Estimates, from a fitted model

# ML-estimated lattice parameter a [Å]; ML-estimated bulk modulus [GPa]; ML-estimated melting point [kelvins]; ML-estimated modulus of rigidity [GPa]
BaSb2.77Pb0.23 (P63/mmc) | 7.61, 33, 1100, 19.3
SrCa2Bi2 (P-3m1) | 5.167, 31, 1500, 18.0
Ca5In4Bi5 (P4nc) | 7.49, 38, 990, 18.4
Cr0.2Ga0.8Se (P63/mmc) | 4.597, 38, 1300, 19.2
LaSI (P4/nmm) | 4.825, 38, 1500, 18.8
La3MgGaSe7 (P63) | 10.12, 53, 1500, 25.6
IrCSCl2 (P42/m) | 9.48, 21, 610, 10.6
PtCOF2 (P42/m) | 7.93, 18, 520, 8.7
PIF12 (Pa-3) | 8.81, 10, 250, 6.4
Sm2Ga9Ru1.25Rh3.75 (I4/mmm) | 8.27, 130, 1400, 58
DyCuO2 (R-3m) | 3.556, 130, 2100, 38.2
Fe2Cd3Si3O12 (Ia-3d) | 11.74, 160, 1600, 69
HgBi2O4 (Fd-3m) | 10.45, 52, 990, 20.2
PrCoPb (P-62m) | 7.30, 75, 1300, 30.8
TcMo (Pm-3m) | 2.931, 270, 2300, 97
Ce3Ag0.81V0.08Sn0.92S7 (P63) | 10.98, 60, 1600, 27.6